ThCeBa₉Se₄O₁₂ (space group #148) / ML-PBEsol / estimated energy gap 0.3 eV
Co₁₂Y₂As₇ (space group #174) / ML-r2SCAN / estimated energy gap 0.0 eV
SnCo₄CdSc₆ (space group #123) / ML-r²SCAN+rVV10 / E_f -0.4 eV per atom
TcKO₄ (space group #88), H interstitial, under the most favorable growth conditions for the defect / ML-r²SCAN with HSE06 band edges (remark: further charges may be stable) / ΔHf (EF = E_VBM + Eg/2) 0.4 eV